Estimated by a model fitted to DFT

| compound | theory | remark | result |
|---|---|---|---|
| Pnma Co2Si(100) on P42/nmc HfO2(100) | surrogate r²SCAN+rVV10 | this method failed a lab check: work of separation | ideal work of separation (W_sep) 2.1 J m-2 |
| platinum(111) (Fm-3m)/magnesium(10-11) (P63/mmc) | surrogate r²SCAN+rVV10 | - | ideal work of separation (W_sep) 3.9 J m-2 |
| Nb3Al2C(100) (P4132)/Bi12GeO20(100) (I23) | surrogate r²SCAN+rVV10 | this method failed a lab check: work of separation | ideal work of separation (W_sep) 2.4 J m-2 |
| CuAu(101) on top of hafnium silicate (101) | surrogate r²SCAN+rVV10 | this method failed a lab check: a work of adhesion's change between two substrates | separation work 1 J m-2 |
| B13C2(01-12) (R-3m)/La3TaO7(100) (Cmcm) | surrogate r²SCAN+rVV10 | this method failed a lab check: work of separation | ideal work of separation (W_sep) 1.9 J m-2 |
| cobalt chromite (100) (Fd-3m)/lead selenide (110) (Fm-3m) | surrogate r²SCAN+rVV10 | - | ideal work of separation (W_sep) 1.1 J m-2 |
| niobium(110) on top of strontium molybdate (112) | surrogate r²SCAN+rVV10 | this method failed a lab check: a work of adhesion's change between two substrates | separation work 1.7 J m-2 |
| tantalum tetratelluride (100) (P4/mcc)/diplatinum silicide (101) (I4/mmm) | surrogate r²SCAN+rVV10 | - | ideal work of separation (W_sep) 1.1 J m-2 |
| Ti2GaN(0001) (P63/mmc)/Sc5Ge3(0001) (P63/mcm) | surrogate r²SCAN+rVV10 | - | ideal work of separation (W_sep) 3.6 J m-2 |
| lanthanum tantalate (100) (P21/c)/tungsten disulfide (0001) (P63/mmc) | surrogate r²SCAN+rVV10 | - | ideal work of separation (W_sep) 0.5 J m-2 |
| Fm-3m ErAs(100) on Pm-3m HfIr3(111) | surrogate r²SCAN+rVV10 | - | ideal work of separation (W_sep) 2.8 J m-2 |
| cadmium sulfide (0001)A (P63mc)/bismuth selenide (0001) (R-3m) | surrogate r²SCAN+rVV10 | - | ideal work of separation (W_sep) 0.3 J m-2 |
| YPt3(100) (Pm-3m)/magnesium(0001) (P63/mmc) | surrogate r²SCAN+rVV10 | - | ideal work of separation (W_sep) 4.1 J m-2 |
| cobalt(0001) (P63/mmc)/CuAl(10-1) (C2/m) | surrogate r²SCAN+rVV10 | - | ideal work of separation (W_sep) 3.3 J m-2 |
| Zr(0001) on NaCl(110) (rock salt structure) | surrogate r²SCAN+rVV10 | this method failed a lab check: a work of adhesion's change between two substrates | separation work 0.9 J m-2 |
| bismuth(0001) (R-3m)/yttrium monoselenide (100) (Fm-3m) | surrogate r²SCAN+rVV10 | - | ideal work of separation (W_sep) 0.7 J m-2 |
| ThIr5(10-10) (P6/mmm)/Ti6O(0001) (P-31c) | surrogate r²SCAN+rVV10 | - | ideal work of separation (W_sep) 6 J m-2 |
| Pm-3m TiRe(100) on I-4 Cu2ZnSnS4(100) | surrogate r²SCAN+rVV10 | this method failed a lab check: work of separation | ideal work of separation (W_sep) 3.1 J m-2 |
| Nb(110) on Ti-ended Ti3SiC2(0001) (312 MAX structure) | surrogate r²SCAN+rVV10 | this method has passed no lab check, and failed one on pairs that react | separation work 4.4 J m-2 |
| gallium arsenide (100) (F-43m)/silicon(110) (Fd-3m) | surrogate r²SCAN+rVV10 | - | ideal work of separation (W_sep) 2.4 J m-2 |
| vanadium(110) on top of TaN-ended ditantalum nitride (−12−11) | surrogate r²SCAN+rVV10 | this method has passed no lab check, and failed one on pairs that react | separation work 4.7 J m-2 |
| niobium monoxide (100) (Pm-3m)/molybdenum diboride (10-14) (R-3m) | surrogate r²SCAN+rVV10 | - | ideal work of separation (W_sep) 4 J m-2 |
| TaMoN(001) (P4/nmm)/RbLaS2(10-14) (R-3m) | surrogate r²SCAN+rVV10 | this method failed a lab check: work of separation | ideal work of separation (W_sep) 0.9 J m-2 |
| Fd-3m YRh2(100) on P63/mmc MnAs(10-10) | surrogate r²SCAN+rVV10 | - | ideal work of separation (W_sep) 2.7 J m-2 |
| lithium hydroxide (001) (P4/nmm)/hafnium oxide (001) (Pbca) | surrogate r²SCAN+rVV10 | - | ideal work of separation (W_sep) 0.4 J m-2 |
| TmIn3(110) (Pm-3m)/zirconium digermanide (001) (Cmcm) | surrogate r²SCAN+rVV10 | - | ideal work of separation (W_sep) 1.7 J m-2 |
| niobium digermanide (0001) (P6222)/thorium tetrachloride (101) (I41/amd) | surrogate r²SCAN+rVV10 | this method failed a lab check: work of separation | ideal work of separation (W_sep) 0.7 J m-2 |
| P4/mbm YB4(100) on P6422 TaSi2(0001) | surrogate r²SCAN+rVV10 | - | ideal work of separation (W_sep) 2.9 J m-2 |
| Hf5Ge3(10-10) (P63/mcm)/SrPd2(110) (Fd-3m) | surrogate r²SCAN+rVV10 | - | ideal work of separation (W_sep) 3.7 J m-2 |
| lead(110) (Fm-3m)/hafnium diboride (10-11) (P6/mmm) | surrogate r²SCAN+rVV10 | - | ideal work of separation (W_sep) 1.5 J m-2 |
| ScAlN2(100) (Pmc21) [wurtzite (11-20)]/zinc chromite (111) (Fd-3m) | surrogate r²SCAN+rVV10 | - | ideal work of separation (W_sep) 2.3 J m-2 |
| Pnma IrSi(010) on P63/mmc Mo2GaC(0001) | surrogate r²SCAN+rVV10 | - | ideal work of separation (W_sep) 5 J m-2 |